Surrogate-model predictions

| compound | theory | remark | result |
|---|---|---|---|
| Cmcm YGe(001) on I41/a SrMoO4(001) | surrogate r2SCAN+rVV10 | this method failed a lab check: work of separation | work of interfacial separation 1.03 J/m² |
| film of W(110) on FeSi-type RhSi(110) | surrogate r2SCAN+rVV10 | this method has passed no lab check, and failed one on pairs that react | work of separation (WoS) 4.04 J/m² |